Compound, Symmetry, Case, Functional, Migration barrier [eV]
La3CBi, Pm-3m, "La migration by the vacancy mechanism, path: the easiest", ML-r2SCAN on a learned potential's paths, 0.8
Sb2O3, P-421c, "Sb migration by the vacancy mechanism, charge: 3, path: the easiest", ML-HSE06 on a learned potential's paths, 0.9
SrPbMo₂O₈, "I4̄m2, No. 119", "oxygen diffusion via vacancies, ion charge: -2, path: the easiest", ML-HSE06 on a learned potential's paths, 0.7
Hg₂S₃, "Pnma, No. 62", "interstitial sulfur diffusion, path: the easiest", ML-r2SCAN+rVV10 on a learned potential's paths, 0.6
C21H28Cl6O3, P1, "Cl migration by the vacancy mechanism, charge: 2, path: the easiest", ML-HSE06 on a learned potential's paths, 0.9
BaRu₂O₆, "C2, No. 5", "barium diffusion via vacancies, ion charge: 2, path: the easiest", ML-HSE06 on a learned potential's paths, 1.6
TiC, "Fm3̄m, No. 225", "carbon diffusion via vacancies, path: the easiest", ML-r2SCAN on a learned potential's paths, 4.4
Nb3Co6Re7B9, R-3m, "Co migration by the vacancy mechanism, path: the easiest", ML-r2SCAN on a learned potential's paths, 2.8